Values estimated by a neural network (not first-principles results):

| Compound | Space group | Method | n-type DOS effective mass [m₀] |
|---|---|---|---|
| C₁₄H₁₆O₃ | P2₁/m | ML-r2SCAN+rVV10 | 7.0 |
| Fr2Np2(PO4)F7 | P21/c | ML-DFT (r2SCAN) | 17.4 |
| CoIn₇V₈O₂₈ | P1 | ML-r2SCAN+U | 6.0 |
| GeSiP₂ | R3m | ML-DFT (r2SCAN) | 1.17 |
| Li₂TaNbTe₄ | P1̄ | ML-DFT (r2SCAN) | 1.91 |
| tungsten difluoride dioxide | Pmc2₁ | ML-r2SCAN+rVV10 | 2.27 |
| U(BH₄)₄ | P4₂/nmc | ML-r2SCAN+rVV10 | 11.3 |
| TlRuH₂Br₈ | C2/m | ML-r2SCAN+rVV10 | 4.0 |
| Na₅CeBr₈Cl | Immm | ML-r2SCAN+rVV10 | 33 |
| Cs₂Rb₆Na₄Ta₃NbSe₁₆ | P1̄ | ML-r2SCAN+rVV10 | 4.6 |
| Zn₄Ga₈IrSe₃O₂₄ | P6₃22 | ML-DFT (r2SCAN) | 7.9 |
| MgNiN2O7 | P-1 | ML-r2SCAN+U | 10.8 |
| Li₃TeI | P2₁/m | ML-r2SCAN+rVV10 | 0.68 |
| Li3CeSc2S6 | C2/c | ML-r2SCAN+rVV10 | 0.88 |
| K₄Na₂Mn₃V₆O₂₁ | P2₁2₁2 | ML-r2SCAN+U | 8.5 |
| C₂₈H₃₀V₄O₂S₂ | P1̄ | ML-r2SCAN+rVV10 | 9.8 |
| LiSr₄Sb₃O₁₂ | Im3̄m | ML-DFT (r2SCAN) | 0.39 |
| Na(H₃PO₄)(HSO₄) | P2₁ | ML-r2SCAN+rVV10 | 0.53 |
| Li₂CdHfSe₄ | P2/m | ML-DFT (r2SCAN) | 0.78 |
| SiFeO4 | I-4 | ML-r2SCAN+U | 9.0 |
| CaSiP2 | I-42d | ML-DFT (r2SCAN) | 1.02 |
| C₈H₇IO₂Ru | P1̄ | ML-DFT (r2SCAN) | 5.5 |
| LaSb₃O₄F₄ | Cmcm | ML-DFT (r2SCAN) | 1.05 |
| C₈H₁₀CaN₆S₂ | P1̄ | ML-r2SCAN+rVV10 | 5.5 |